crystal; symmetry; case; functional; result
Co3Pd6Te; P21/m; -; ML-r2SCAN; absolute DOS spin polarization at EF 41.2 %
Ga0.125In0.875As/CdSe0.1875S0.8125 heterojunction on Al0.1875Ga0.8125Sb(001); -; -; ML-HSE06 with spin–orbit coupling; estimated band gap of the first layer 0.239 eV
MnAl2SeTe3; P1, No. 1; -; ML-HSE06; clamped-ion polarisability 32.2 Å³ per formula unit
Sr(BF4)F; C2/c, No. 15; -; ML-r2SCAN; highest zone-centre LO frequency 1155 cm^-1
Ba2CaH6; P-3m1, No. 164; Rb substitutional on Ba (RbBa); ML-r2SCAN+rVV10, against HSE06's band edges; ionisation energy of the defect's deepest level with respect to the closer band edge 1.36 eV
(001)-oriented SrBiS2F surface; P4/nmm, No. 129; from the bulk band edges; ML-r2SCAN+rVV10; E_vac − E_CBM 4.44 eV
BiTiF7; P21; -; ML-r2SCAN; largest shear piezoelectric strain coefficient 11.1 pC/N
Mg3BN3; P4/mmm, No. 123; In substitutional on Mg (InMg); ML-r2SCAN, against HSE06's band edges; ionisation energy of the defect's deepest level with respect to the closer band edge 0.233 eV
Ca5Tm4Zn4In4O21; P21/m, No. 11; -; ML-r2SCAN; intensity of the strongest infrared line 2941 km/mol
ZnCoGeO4; P4122, No. 91; -; ML-r2SCAN+U; Curie-Weiss temperature θCW -30 K
Ni2AuC; R-3m, No. 166; -; ML-r2SCAN; imaginary dielectric function ε2 (interband only) at 2 eV 17.0
Ba2GdCu2GaO7; Ima2, No. 46; -; ML-r2SCAN shifted to the HSE06 gap; theoretical maximum power conversion efficiency of a 0.5 μm thick solar cell from direct absorption 3.2 %